Machine-learning estimates, not calculations

## diamond-cubic germanium [Fd-3m, #227], Br_i diffusion, q = +3
ML-estimated DFT-r2SCAN results
migration barrier: 1.7 eV

## tetragonal zirconium oxide [P42/nmc, #137], S_i diffusion, q = +2
surrogate DFT-r2SCAN results
migration barrier: 1.36 eV

## bixbyite yttrium(III) oxide [Ia-3, #206], yttrium-vacancy-assisted migration of yttrium-site manganese, q = -2
ML-predicted DFT-HSE06 results
migration barrier: 2.64 eV

## zinc-blende cadmium(II) telluride [F-43m, #216], Ti_i diffusion, q = +4
ML-predicted DFT-HSE06 results
migration barrier: 1.4 eV

## fluorite-type calcium difluoride [Fm-3m, #225], Au_i diffusion, q = -1
ML-predicted DFT-r2SCAN results
migration barrier: 1.01 eV

## rutile germanium oxide [P42/mnm, #136], Ca_i diffusion, q = +2
ML-estimated DFT-r2SCAN results
migration barrier: 0.66 eV

## 4H-carborundum [P63mc, #186], silicon-vacancy-assisted migration of silicon-site manganese, q = +2
ML-predicted DFT-HSE06 results
migration barrier: 5.19 eV

## rhombohedral lithium metatantalate [R3c, #161], Br_i diffusion, q = -1
ML-DFT-HSE06 results
migration barrier: 1 eV